Rough figures, taken from calculations and perturbed at random

The nearest-neighbour configuration of C substituting for O and the Zr_Al substitutional defect in α-Al2O3 was studied in approximate HSE06 (remark: C_O–Zr_Al(+4) may not be converged; the host may rearrange around C_O–Zr_Al(+4)), where its pair binding energy at total charge +4 equals -1.15 eV.
One P atom in place of a host Ge atom directly beside N at a site normally held by O in α-quartz GeO2 (P3121) was studied in approximate HSE06, where its binding energy with the Fermi level at mid-gap equals 0.91 eV.
The 1NN complex of Sr on the Hf sublattice with C at a site normally held by O in monoclinic HfO2 (P21/c) was studied in approximate HSE06, where its depth of the -2/-3 level below the CBM equals 1.74 eV.
Within approximate HSE06, Al on Si's site next to Be on Si's site in 4H-SiC is found to have a thermodynamic charge transition level (-1/-2) from the valence band of 0.83 eV.
Within approximate HSE06, Ga at a Hf site next to Y on the Hf site in HfZrO4 (Pc) (an ordered alloy) (remark: the host may rearrange around Ga_Hf–Y_Hf(0)) is found to have a binding energy (positive if they attract) (Ga_Hf(0) + Y_Hf(0) → Ga_Hf–Y_Hf(0)) of 0.24 eV.
Within approximate HSE06, the 1NN complex of the Mg_Ga substitutional defect with a single N vacancy in wurtzite GaN (P63mc) is found to have a complex binding energy with E_F at the conduction band's bottom of 0.44 eV.